rhombohedral SrGeF6 [R-3m, rhombohedral] was studied in ML-r2SCAN+rVV10, where its density ρ equals 4.70 g/cm3.
tetragonal MgTiLa14 [P4/mmm, tetragonal] was studied in ML-r2SCAN meta-GGA, where its free-carrier plasma energy without interband screening equals 2.48 eV.